Crystal  Symmetry  Theory  K0 [GPa]
Nd6Nb6Sn5Te3S12  R3m  ML-r2SCAN  65
Zn16Sn7TeO32  C2/m  ML-r2SCAN  149
YOs3O9  R-3m  ML-r2SCAN  157
NaBeAs  P63/mmc, hexagonal  ML-r2SCAN+rVV10  49.7
CsRbBi2O4  C2/c, monoclinic  ML-r2SCAN  22.4
MoPt2Ag  P4/mmm, tetragonal  ML-r2SCAN  210
Y4Mg3Bi  R-3m, rhombohedral  ML-r2SCAN  48.9
La6Ir2C  P21/c, monoclinic  ML-r2SCAN  46.6